Output of a DFT surrogate for possibly hypothetical materials

Q: What does ML-r2SCAN, quasi-harmonic to first order give for Ti8Nb3VNi6Ru2 [C2]?
A: The average linear CTE at 300 K (r2SCAN) is 8.0 ×10⁻⁶ K⁻¹.

Task: estimate the ML-r2SCAN+rVV10 result for TaBeGa [#194].
Answer: estimated E$_{g}$ 0.00 eV

Task: estimate the ML-r²SCAN result for the scandium arsenide/indium phosphide (100) interface.
Answer: γ$_{int}$ 0.46 J m-2

Task: estimate the ML-r2SCAN with HSE06 band edges result for a missing Si atom in nickel(II) orthosilicate olivine (in the growth that favours it most) (remark: further charges may be stable).
Answer: midgap formation energy 4.03 eV